Surrogate-model predictions

compound	theory	remark	work of separation [J/m²]
CoPt(100) with an Ir2Si(100) overlayer	surrogate r²SCAN+rVV10	-	4.7
Pb(111) on a TaN-ended TaN(11−21) (ε-TaN type) substrate	surrogate r²SCAN+rVV10	this method has passed no lab check, and failed one on pairs that react	1.6
Im-3m Ta(100) on Pm-3m ZrIr3(100)	surrogate r²SCAN+rVV10	-	6
SnF3(100) with a FeB(110) overlayer	surrogate r²SCAN+rVV10	this method failed a lab check: work of separation	0.5
R-3m As(0001) on P63/mmc BaAgP(0001)	surrogate r²SCAN+rVV10	this method failed a lab check: work of separation	0.6
Pnma TiSi(001) on P63/mmc Nb2GaC(0001)	surrogate r²SCAN+rVV10	-	4
Sn(100) on a rock salt-type LiCl(110) substrate	surrogate r²SCAN+rVV10	this method failed a lab check: a work of adhesion's change between two substrates	0.3
GeS(001) with a Nb3Al2C(100) overlayer	surrogate r²SCAN+rVV10	this method failed a lab check: work of separation	1.8